Read every value below as a machine-learned estimate of what the stated method would give, not as a calculation or measurement. Some random noise has been added.

We report the estimated r2SCAN+rVV10 work of adhesion (energy per area to part the interface into relaxed surfaces, leaving the impurity where the energy is lower) for the W(110)/X1 oxyorthosilicate-type La2SiO5(-101) interface with an amount of Cl equivalent to 1/3 ML (remark: this method failed a lab check: a work of adhesion's change between two substrates) as about 0.26 J/m².
Property: neutral complex binding energy; system: one F atom in an interstitial position next to a substitutional W atom in germanium; estimated HSE06 value: about 1.43 eV.
Applied to an interstitial Zn atom at the interface between Ni2In3 and Si(001) (remark: an idealized interface), estimated r2SCAN gives the segregation energy (minimum dopant energy over interface sites minus its energy within the semiconductor) as -2.05 eV.
Note that the estimated HSE06 binding energy (cost of moving the two defects far apart, all species neutral) for a pair of adjacent defects in germanium comprising interstitial Ag and interstitial Au is about 1.1 eV.
The relaxed work of adhesion obtained with estimated r2SCAN+rVV10 for the Sr(001)/litharge-type SnO(001) interface with an amount of B equivalent to 1.50 ML (remark: this method failed a lab check: a work of adhesion's change between two substrates) is 0.5 J/m2.
